# ML estimates (not first-principles results)

Calculations on Ni8CaSrO16 (C2/m, No. 12) with ML-r2SCAN+U yield a mean linear CTE at room temperature of 6.8 ppm/°C.

Calculations on RhNi2Al6PaY2 (P4/mmm, No. 123) with ML-r²SCAN yield a mean linear CTE at room temperature of 9.7 ppm/°C.

Calculations on CHS (P2_13, No. 198) with ML-r²SCAN yield a mean linear CTE at room temperature of 27.1 ppm/°C.

With ML-r2SCAN+rVV10, we obtain for Cd3ZnS4 (P63mc) a mean linear CTE at room temperature of 4.5 ppm/°C.

With ML-r²SCAN, we obtain for LaMgReH10Pt (Pmm2, No. 25) a mean linear CTE at room temperature of 17.5 ppm/°C.

With ML-r²SCAN, we obtain for Hf4Sn7C9N (Cmc21) a mean linear CTE at room temperature of 6.7 ppm/°C.

With ML-r2SCAN, quasi-harmonic to first order, we obtain for Be5Mn3Nb4 (P-6m2, No. 187) a mean linear thermal expansion coefficient at room temperature from r2SCAN of 8.0 ppm/°C.

Calculations on NbRbSi3O9 (P-6c2, No. 188) with ML-r2SCAN, quasi-harmonic to first order yield a mean linear thermal expansion coefficient at room temperature from r2SCAN of 2.8 ppm/°C.

Calculations on Sn2Ru8Fe2Hf5Si3 (C2/m, No. 12) with ML-r2SCAN+rVV10, quasi-harmonic to first order yield a mean linear thermal expansion coefficient at room temperature from r2SCAN of 6.6 ppm/°C.

With ML-r2SCAN, quasi-harmonic to first order, we obtain for CoSi2Ni2Pt4 (C222, No. 21) a mean linear thermal expansion coefficient at room temperature from r2SCAN of 10.1 ppm/°C.

Calculations on Pt7Eu3B2 (R-3m, No. 166) with ML-r2SCAN, quasi-harmonic to first order yield a mean linear thermal expansion coefficient at room temperature from r2SCAN of 10.2 ppm/°C.

With ML-r2SCAN, quasi-harmonic to first order, we obtain for WN2 (P6_3/mmc, No. 194) a mean linear thermal expansion coefficient at room temperature from r2SCAN of 2.4 ppm/°C.

With ML-r²SCAN, we obtain for AsVO5 (P212121) a mean linear CTE at room temperature of 11.0 ppm/°C.

Calculations on GaLa3O6 (Pca2_1, No. 29) with ML-r2SCAN, quasi-harmonic to first order yield a mean linear thermal expansion coefficient at room temperature from r2SCAN of 9.0 ppm/°C.

Calculations on MoSc2Si2 (P4/mbm, No. 127) with ML-r2SCAN, quasi-harmonic to first order yield a mean linear thermal expansion coefficient at room temperature from r2SCAN of 8.2 ppm/°C.

Calculations on ThC (Fm-3m, No. 225) with ML-r²SCAN yield a mean linear CTE at room temperature of 9.3 ppm/°C.

With ML-r²SCAN, we obtain for Ca5V6Si2Ru9Pt (P4/mmm, No. 123) a mean linear CTE at room temperature of 8.7 ppm/°C.

With ML-r2SCAN, quasi-harmonic to first order, we obtain for Pt5TaZr3Mg (P-3m1, No. 164) a mean linear thermal expansion coefficient at room temperature from r2SCAN of 9.4 ppm/°C.

Calculations on Nd4GdGe4BO17 (P-1) with ML-r2SCAN, quasi-harmonic to first order yield a mean linear thermal expansion coefficient at room temperature from r2SCAN of 6.4 ppm/°C.

Calculations on GaYO3 (P-3, No. 147) with ML-r²SCAN yield a mean linear CTE at room temperature of 6.2 ppm/°C.

With ML-r²SCAN, we obtain for ZrGeTe (P4/nmm, No. 129) a mean linear CTE at room temperature of 12.8 ppm/°C.

With ML-r2SCAN+U, we obtain for TiYO3 (Pnma, No. 62) a mean linear CTE at room temperature of 8.4 ppm/°C.

With ML-r2SCAN+rVV10, we obtain for Be2Li3CsTe4 (P2_1/m, No. 11) a mean linear CTE at room temperature of 21.5 ppm/°C.

Calculations on RhAsP (P2_1, No. 4) with ML-r2SCAN+rVV10 yield a mean linear CTE at room temperature of 6.2 ppm/°C.

With ML-r²SCAN, we obtain for V7S8 (P3_1, No. 144) a mean linear CTE at room temperature of 10.9 ppm/°C.

With ML-r2SCAN+rVV10, quasi-harmonic to first order, we obtain for Ga2SbAs (P-4m2) a mean linear thermal expansion coefficient at room temperature from r2SCAN of 6.5 ppm/°C.

With ML-r2SCAN, quasi-harmonic to first order, we obtain for Pd4Co3Al2Ba (P-3m1, No. 164) a mean linear thermal expansion coefficient at room temperature from r2SCAN of 13.8 ppm/°C.

Calculations on Os2PtSi2 (I4/mmm, No. 139) with ML-r2SCAN, quasi-harmonic to first order yield a mean linear thermal expansion coefficient at room temperature from r2SCAN of 6.5 ppm/°C.

With ML-r2SCAN, quasi-harmonic to first order, we obtain for Cu3AlP2 (R3m) a mean linear thermal expansion coefficient at room temperature from r2SCAN of 14.8 ppm/°C.

Calculations on Al3ZnCa4 (Pmm2, No. 25) with ML-r2SCAN, quasi-harmonic to first order yield a mean linear thermal expansion coefficient at room temperature from r2SCAN of 16.9 ppm/°C.

Calculations on Cd4B6O12S (I-43m, No. 217) with ML-r²SCAN yield a mean linear CTE at room temperature of 3.6 ppm/°C.

With ML-r2SCAN, quasi-harmonic to first order, we obtain for Sc3InV (Pm-3m) a mean linear thermal expansion coefficient at room temperature from r2SCAN of 10.6 ppm/°C.